# Approximate values from a learned model (not calculations)

[ML-r²SCAN] Pd7InP2 in I4/mmm: formation energy per atom = -0.5 eV/atom
[ML-r2SCAN+rVV10] Fm-3m PbTe(100) on P4mm BaTiO3(100) (remark: this method failed a lab check): ideal work of separation = 0.6 J/m²
[ML-r²SCAN] V₂In₃Fe₁₄Mo₂₁ in I4/mmm, #139: estimated band gap = 0.0 eV
[ML-GGA-PBEsol] TbMn₂Nb₂GeC₂ in P4/nmm, #129: shear elastic modulus = 97 GPa
[ML-HSE06+SOC] InAs₀.₄₃₇₅P₀.₅₆₂₅–ZnSe heterointerface grown on InP(001) (remark: this method failed a lab check): band offset VBM(InAs₀.₄₃₇₅P₀.₅₆₂₅) − VBM(ZnSe) = 0.5 eV
[ML-HSE06] ZrBr₂·H₂O in Pnma, #62: clamped-ion dielectric permittivity ε(∞) = 3.8
[ML-TASK] Cs₂LiSc₃Al₉AsO₂₂ in P3m1, #156: estimated band gap = 5.3 eV
[ML-r2SCAN+rVV10] TiCr in Cmcm, #63, (130) face: work function = 3.9 eV
[ML-r²SCAN] TaInSr₂ in P6₃/mmc, #194: intraband plasma frequency = 2.4 eV
[an ML model of a dielectric-dependent hybrid+SOC] β-Al₁.₂₅Ga₀.₇₅O₃–β-Al₁.₅In₀.₅O₃ heterointerface grown on β-Ga₂O₃(2̄01) (remark: this method failed a lab check): band offset CBM(β-Al₁.₅In₀.₅O₃) − CBM(β-Al₁.₂₅Ga₀.₇₅O₃) = 0.0 eV
[ML-HSE06] Li₂Tl₂OsO₆ in C2/m, #12: estimated band gap = 0.2 eV
[ML-r2SCAN+rVV10 with HSE06 band edges] tetragonal Ti₅Se₄(100) deposited on cubic Y₂O₃(110) (remark: this method failed a lab check): Schottky barrier height for electrons = 1.6 eV
[ML-r2SCAN with HSE06 band edges] Ca₂HfSnO₆ in P2₁/c, #14, Ca antisite on the Hf site, growth conditions most conducive to defect formation (remark: further charges may be stable): formation energy with the Fermi level at midgap = 0.7 eV
[ML-RPBE] SrScO₂ in Fd3̄m, #227, (111) face: adsorption energy of atomic carbon at the GGA-RPBE level = 3.1 eV
[ML-r²SCAN] Ta3Al on amorphous HfSiO4 (remark: a learned potential made the glass): unrelaxed W_sep = 1.6 J/m²
[ML-PBEsol+SOC] Zr2Al7MoRu in P-1: resistivity ρ at 300 K = 48 micro-ohm cm
[ML-r²SCAN] melt-quenched amorphous Fe-B-C (18 at.% B and 6 at.% C, balance Fe) (remark: a learned potential made the glass; the modulus is about 15% above a fully relaxed glass's): E-modulus = 181 GPa
[ML-r2SCAN+rVV10] monoclinic AlGa₃N₄(010) [wurtzite (11-20)] deposited on fcc Cu(111), lattice match 3 (remark: this method failed a lab check): ideal work of separation = 2.1 J/m²
[ML-r2SCAN+U] Ta₆Ti₂Zn₂Ga₂O₂₁ in Pbcm, #57: shear elastic modulus = 76 GPa
[ML-r2SCAN+U] Ba6Y4Cu2MoW3O24 in P-1 (remark: without LO-TO splitting): highest phonon wavenumber at q = 0 (without LO–TO splitting) = 825 cm⁻¹
[an ML model of a learned potential] amorphous Sb11As3Se68S18: density ρ = 4.1 g/cc
[ML-r²SCAN] Hf₂BeSi in Amm2, #38: shear elastic modulus = 110 GPa
[ML-r2SCAN+rVV10 with HSE06 band edges] Im-3m Ta(110) on I4/mmm Ba2ZrS4(001) (remark: this method failed a lab check): Schottky barrier height for electrons = -1.1 eV
[ML-r2SCANh] SbNbO₅ in Cc, #9: estimated band gap = 3.9 eV
[ML-GGA-PBEsol] HfTa₂Nb₂As₄ in R3̄m, #166: estimated band gap = 0.0 eV
[ML-r2SCAN+rVV10] Fe(110) coating on zinc blende-structured SiC(110) (remark: this method failed a lab check): ideal work of separation = 3.8 J/m²
[an ML model of the study of a defect (r2SCAN, against HSE06's band edges)] Y₃InO₆ in R3̄, #148, Ag at an interstitial site (remark: further charges may be stable): formation energy of the defect with the Fermi level at mid-gap, under growth conditions that favour it = 3.1 eV
[ML-r²SCAN] Sm₆Ga₁₆Si₉O₄₈ in P1̄, #2 (remark: without LO-TO splitting): highest phonon wavenumber at q = 0 (without LO–TO splitting) = 1018 cm⁻¹
[ML-r2SCAN with HSE06 band edges] ordered Sr₀.₈Ca₀.₂Te in I4/m, #87, Ca antisite on the Te site (remark: further charges may be stable): (-/0) CTL above the VBM = 2.5 eV
[ML-r²SCAN] HfOs contact on AlGaSb₂(001): interface energy E_int = 1.0 J/m²
[ML-r2SCAN with hybrid band edges] amorphous Nb0.6Si0.4O2.3 on Ge (remark: a learned potential made the glass; this method failed a lab check): band offset CBM(Nb₀.₆Si₀.₄O₂.₃) − CBM(Ge) = 1.5 eV
[ML-r²SCAN] Ti₃NbGaSb₄N₃ in Fddd, #70: formation energy per atom = -0.9 eV/atom